| Compound | Method | Remark | Ideal work of separation (W_sep) [J/m2] |
|---|---|---|---|
| Ti2AlC (0001)/ThGe (100) | ML-r²SCAN+rVV10 | this method failed a lab check | 3.06 |
| Fm-3m Ir(111) on Pnma SrHfO3(001) | ML-r²SCAN+rVV10 | this method failed a lab check | 1.74 |
| NbGe2 (10-10)/SnF4 (001) | ML-r²SCAN+rVV10 | this method failed a lab check | 1.49 |
| Ti3Al (10-10)/CuBr (110) | ML-r²SCAN+rVV10 | this method failed a lab check | 2.31 |
| AgInS2 (110)/Ta3N5 (001) | ML-r²SCAN+rVV10 | this method failed a lab check | 1.14 |
| FeGa3 (001)/Mg3Nb6O11 (01-12) | ML-r²SCAN+rVV10 | this method failed a lab check | 2.03 |
| Mo5Si3 (100)/ilmenite-type CaSnO3 (01-12) | ML-r²SCAN+rVV10 | this method failed a lab check | 2.15 |
| trigonal SiO2 (10-10)/Ru7B3 (0001) | ML-r²SCAN+rVV10 | this method failed a lab check | 3.04 |
| F-43m ZnTe(110) on Fm-3m HfN(100) | ML-r²SCAN+rVV10 | this method failed a lab check | 1.08 |
| BaS (100)/SrMg2N2 (10-11) | ML-r²SCAN+rVV10 | this method failed a lab check | 0.55 |
| AlTi4N3 (0001)/MgTiO3 (0001) | ML-r²SCAN+rVV10 | this method failed a lab check | 2.03 |
| CaO (100)/Cu3Al (001) | ML-r²SCAN+rVV10 | this method failed a lab check | 1.11 |